Q: What does ML-DFT-r2SCAN give for SrTiSi3O9 in P-6c2?
A: The electronic permittivity is 3.09.

Task: estimate the ML-r2SCAN+rVV10 with HSE06 band edges result for the LuRh2(100)/CaGeN2(001) interface (remark: this method failed a lab check).
Answer: electron barrier 2.09 eV

Task: estimate the ML-DFT-r2SCAN result for tetragonal Cs3TlCu4Si4Se12 in P4cc, No. 103 (temperature: 300).
Answer: mean lattice thermal conductivity with one isotope of each element at 300 K by the Boltzmann equation in r2SCAN 0.282 W/(m K)

Q: What does ML-DFT-r2SCAN give for AlRu3 in P63/mmc?
A: The estimated band gap is 0.00 eV.